Approximate values from a learned model (not first-principles results).

an ML model of the study of adsorption in HSE06 (starting from r2SCAN's structures) gives the (0001) surface of Ba11Sr3Ga3Cu5Rh2 [R3m] an adsorption energy of F by HSE06 of -2.6 eV.